crystal, space group, case, functional, remark, result
1L PdSe2/Pd (110), -, -, ML-r2SCAN+rVV10, -, unrelaxed work of separation 1.90 J/m²
Ta4Bi3SbO16, "P-1, no. 2", -, ML-DFT-r2SCAN, -, static permittivity 60.2
amorphous tantalum tellurium oxide (Ta0.75Te0.25O2.375), -, -, ML-r2SCAN+rVV10, a learned potential made the glass, formation energy -2.59 eV/atom
AlCuIn2, "I4/mmm, no. 139", -, ML-DFT-r2SCAN, -, resistivity at 300 K 8.3 μΩ cm
Rb2CaMn2AlO8, "Ima2, no. 46", -, ML-r2SCAN+U, -, bulk modulus 91 GPa
P42/mnm SnO2 (100)/I-42d CuGaS2 (110), -, -, ML-r2SCAN+rVV10, this method failed a lab check, work of separation 0.74 J/m²
Ga2GeO5, I41/amd, "(101) surface, from the bulk band edges", ML-DFT-r2SCAN, -, ionization potential 7.86 eV
Sr2Nb2O7, "P21, no. 4", -, "ML-r2SCAN, quasi-harmonic to first order", -, mean linear thermal expansion at 300 K by r2SCAN 11.2 10⁻⁶/K
CsSr2LaRu8As8, "P4/mmm, no. 123", -, ML-DFT-r2SCAN, -, estimated band gap 0.00 eV
HgGaAlSiP4, P21, -, ML-DFT-HSE06, -, energy of formation -0.36 eV per atom
amorphous zinc tin indium hafnium oxide (Zn0.56Sn0.19In0.15Hf0.1O1.365), -, -, ML-DFT-r2SCAN, a learned potential made the glass, static dielectric constant 15.3
(01-12)-oriented Mn3C2 surface, "R-3c, no. 167", -, ML-DFT-PBEsol, -, work function 4.51 eV
(100)-oriented Nb2As3 surface, "Fddd, no. 70", -, ML-DFT-r2SCAN, -, surface energy 0.75 J/m²
ZrWMo14, "Cmmm, no. 65", -, ML-DFT-r2SCAN, -, resistivity at 300 K 6.9 μΩ cm
PdSn4 on Si(110), -, -, ML-r2SCAN with HSE06 band edges, this method failed a lab check, electron barrier 0.70 eV
BaSc7V7O28(SO4), "Cm, no. 8", -, ML-DFT-HSE06, -, energy of formation -2.89 eV per atom